Machine-learning estimates, not calculations

Task: estimate the ML-r2SCAN+rVV10 result for AlTaO4(001) covered by KNO3(11-20).
Answer: interfacial work of separation 0.4 J/m²

Q: What does ML-r2SCAN+rVV10 give for Ca3WO6(001) covered by Ca(100) (remark: this method failed a lab check: work of separation)?
A: The interfacial work of separation is 1.71 J/m².

Task: estimate the ML-r2SCAN+rVV10 result for RbHoSe2(10-11) covered by TiAlN2(001) [rock salt (100)] (remark: this method failed a lab check: work of separation).
Answer: interfacial work of separation 0.65 J/m²

Task: estimate the ML-r2SCAN+rVV10 result for GdGaO3(110) covered by Cr3C(010) (remark: this method failed a lab check: work of separation).
Answer: interfacial work of separation 3.37 J/m²

Task: estimate the ML-r2SCAN+rVV10 result for Ag(100) covered by NdSb(100).
Answer: interfacial work of separation 1.32 J/m²

Task: estimate the ML-r2SCAN+rVV10 result for R-3 Ba2BiSbO6(0001) on P-3m1 CaI2(0001).
Answer: interfacial work of separation 0.23 J/m²

Q: What does ML-r2SCAN+rVV10 give for Fe2B(001) covered by ScS(100)?
A: The interfacial work of separation is 2.77 J/m².

Q: What does ML-r2SCAN+rVV10 give for R-3m RbSmO2(10-11) on P-3m1 SnS2(0001)?
A: The interfacial work of separation is 0.45 J/m².

Task: estimate the ML-r2SCAN+rVV10 result for Pm-3m K3AuO(110) on Pnma YAlO3(100).
Answer: interfacial work of separation 1.43 J/m²

Q: What does ML-r2SCAN+rVV10 give for Ti3AlC(100) covered by FePd(001)?
A: The interfacial work of separation is 4.98 J/m².

Task: estimate the ML-r2SCAN+rVV10 result for AlInN2(110) [wurtzite (10-10)] covered by FePt(101) (remark: this method failed a lab check: work of separation).
Answer: interfacial work of separation 1.7 J/m²

Task: estimate the ML-r2SCAN+rVV10 result for Nb3Se4(10-10) covered by NbAs2(20-1).
Answer: interfacial work of separation 1.46 J/m²

Task: estimate the ML-r2SCAN+rVV10 result for HfW2(100) covered by SrPd5(10-10).
Answer: interfacial work of separation 5.23 J/m²

Q: What does ML-r2SCAN+rVV10 give for Pm-3m MgPd(110) on P-421c Pd4Se(001)?
A: The interfacial work of separation is 3.06 J/m².

Task: estimate the ML-r2SCAN+rVV10 result for CuFeO2(01-12) covered by cubic CdS(110).
Answer: interfacial work of separation 0.61 J/m²

Task: estimate the ML-r2SCAN+rVV10 result for VTc(110) covered by Ta2Si(112).
Answer: interfacial work of separation 4.75 J/m²

Q: What does ML-r2SCAN+rVV10 give for I4/mmm Rb2CaH4(001) on P-4m2 InGaSb2(100) [zincblende (110)]?
A: The interfacial work of separation is 0.25 J/m².

Q: What does ML-r2SCAN+rVV10 give for ZnSe(110) covered by Mg2Ge(111)?
A: The interfacial work of separation is 0.63 J/m².

Task: estimate the ML-r2SCAN+rVV10 result for Fe3Al2Si3(001) covered by Fe3Si(111) (remark: this method failed a lab check: work of separation).
Answer: interfacial work of separation 4.26 J/m²

Q: What does ML-r2SCAN+rVV10 give for HgF2(111) covered by LuTaO4(010)?
A: The interfacial work of separation is 1.38 J/m².

Q: What does ML-r2SCAN+rVV10 give for TmTl(110) covered by NbTe2(10-1)?
A: The interfacial work of separation is 1.18 J/m².

Task: estimate the ML-r2SCAN+rVV10 result for the interface between V(110) and Ti2N(101) (remark: this method has passed no lab check, and failed one on pairs that react).
Answer: interfacial work of separation 3.98 J/m²

Q: What does ML-r2SCAN+rVV10 give for CaGa4O7(100) covered by AlTaO4(001)?
A: The interfacial work of separation is 1.81 J/m².

Task: estimate the ML-r2SCAN+rVV10 result for Fm-3m Au(111) on Pm-3m TiTc(100).
Answer: interfacial work of separation 3.67 J/m²

Task: estimate the ML-r2SCAN+rVV10 result for Ge4As2Te7(0001) covered by Ni3Sn4(001) (remark: this method failed a lab check: work of separation).
Answer: interfacial work of separation 0.83 J/m²

Task: estimate the ML-r2SCAN+rVV10 result for La3TaO7(001) covered by Ir3Si4(100) (remark: this method failed a lab check: work of separation).
Answer: interfacial work of separation 2.24 J/m²

Q: What does ML-r2SCAN+rVV10 give for HfS2(0001) covered by HgCdO2(010)?
A: The interfacial work of separation is 0.38 J/m².

Task: estimate the ML-r2SCAN+rVV10 result for cubic C(110) covered by Ag2BaSnSe4(001).
Answer: interfacial work of separation 1.26 J/m²

Task: estimate the ML-r2SCAN+rVV10 result for I4/mmm Mn2Au(110) on P42/mnm TiO2(100) (remark: this method failed a lab check: work of separation).
Answer: interfacial work of separation 1.39 J/m²

Q: What does ML-r2SCAN+rVV10 give for I4/mmm TiAl3(001) on P21/c Pd7Se2(10-1)?
A: The interfacial work of separation is 4.06 J/m².

Task: estimate the ML-r2SCAN+rVV10 result for Mo3B2(100) covered by ZrPtGe(100).
Answer: interfacial work of separation 4.13 J/m²

Task: estimate the ML-r2SCAN+rVV10 result for Pnnm Ti2Se(100) on P-3m1 CaZn2As2(0001) (remark: this method failed a lab check: work of separation).
Answer: interfacial work of separation 1.91 J/m²